Surrogate-model predictions

Calculations on Sn(100) (I4_1/amd) on Pd2Si(10-10) (P-62m) with ML-r²SCAN+rVV10 yield a work of separation W_sep of 2 J/m2.